ML estimates for possibly hypothetical materials (not first-principles results):

At the ML-r²SCAN+rVV10 level, Rb₁₂P₂H₆Se₃S₅ (No. 2) shows a valence-band density-of-states effective mass of 13.3 m₀.
At the ML-r2SCAN level, Na10Zn4O9 (P42/nmc) shows a transverse wave speed c_T of 3.09 km/s.
According to ML-r²SCAN with HSE06 band edges, a C-on-Sb substitution (C_Sb) in Na₃SbO₃ (No. 217) (growth conditions giving the lowest defect formation energy) (remark: further charges may be stable) has an E_form at the VBM (q = -1) of 5.85 eV.
At the ML-r2SCAN level, Mo₆AlSi (No. 200) shows a C12 of 133 GPa.